Estimates, from a fitted model

For each compound: ML-estimated electron work function [eV]; ML-estimated average atomic volume [Å³]; ML-estimated heat of formation [eV/atom]; ML-estimated melting temperature T_m [kelvins]
Al0.9Ni0.1 is 4.27 15.8 -0.20 1010
LiCrSe2 is 4.56 18.2 -1.02 1345
W0.2Rh0.8 is 5.03 14.0 -0.18 2178
CH5N2SnCl3 (No. 221) is 5.02 15.3 -0.48 457
SrPr2Ge3C is 3.04 23 -0.70 1510
ScS3Fe is 4.84 19.2 -1.35 1419
CH6NGeI3 is 4.76 19.2 -0.28 493
NiB6 is 5.41 7.5 -0.12 1737
Al0.8In0.2Te is 4.90 30 -0.48 1025
CuBi(AsTe3)2 is 5.04 29 -0.11 695
BaMnS3 is 4.34 23 -1.45 1351
K3Hg6Sb8Se12 is 4.72 29 -0.40 718
I2O7 is 6.55 14.4 -0.14 465
Y2ZnO4 is 4.29 14.2 -3.32 2195
CaFe2Sb2 is 3.27 21 -0.38 1360
CsAg3CuSeF4 is 4.60 18.5 -1.41 849
Sr4MgSi2B18 is 3.32 11.6 -0.46 2414
MnAsS3 is 5.37 21 -0.53 928
InTiSn2 is 4.39 22 -0.27 1121
Pt2B is 5.42 12.8 -0.21 1526
Mg2Br25 is 5.46 34 -0.43 296
Sb2O2Se is 5.00 18.2 -1.03 926
Pr0.98Sb0.7857Bi0.0243Te1.21 is 4.49 30 -1.35 1718
Fe0.8Re1.2B is 4.86 10.4 -0.26 2178
Ta3.6Ti0.4C2.68 is 4.06 12.3 -0.74 3305
Al0.5Ca0.5MnO3 is 5.23 10.3 -2.64 1762
Cr5Br3 is 4.11 19.2 -0.48 1269
LaSe3 is 4.77 26 -1.48 1384
Sn4.008P0.876As2.044 is 4.59 24 -0.11 733
Sn5Pr0.85Tb0.15 is 4.08 27 -0.39 880
Pr3Si8 is 3.94 19.3 -0.54 1454
BaNi is 2.29 29 -0.05 1007